Machine-learning estimates (not first-principles results).

formula, functional, remark, E_form [eV/atom]
a-GeAsSe (atomic ratio Ge:As:Se = 11:30:59), ML-r²SCAN+D3, a learned potential made the glass, -0.1
amorphous As36Sr36Al28 oxide, ML-DFT (r2SCAN), a learned potential made the glass, -2.8